Predictions of a model fitted to DFT for materials that may not exist:

Calculations on the rhombohedral alumina (01$\bar{1}$2)/tetragonal InGaSb$_{2}$ (100) [zincblende (110)] heterojunction with ML-r2SCAN+rVV10 with HSE06 band edges yield a hole barrier from the film into the substrate of -4.09 eV.